Estimates, from a fitted model

# ML-estimated enthalpy of formation ΔH_f [eV/atom]; ML-estimated volume per atom [Å³]; ML-estimated Youngs modulus [gigapascals]; ML-estimated incompressibility [gigapascals]
CuBF5 = -2.54 12.1 40 21
ordered Na1.5Li0.5Te = -1.11 27 32 23
TePdO3 = -0.93 15.2 49 36
CBr2 = 0.12 27 13 9
Ce2O = -2.07 23 90 64
Ir0.1Cr0.9O2 = -1.96 9.7 250 240
Ba2Na2LiH7 = -0.49 14.8 53 27
F2FeNi = -1.76 11.8 100 100
Cs2NaNdBr6 = -2.17 37 22 16
Ga3Fe2Br15 = -0.90 31 19 13
CaS2O5 = -1.97 15.3 34 25
SrSb3 = -0.55 31 49 35
LaH3W3S9 = -0.82 18.7 57 46
HF4 = -0.42 12.9 11 5.5
CuH3AsS5 = -0.18 17.6 31 23
BiH2Cl = -0.23 19.2 17 16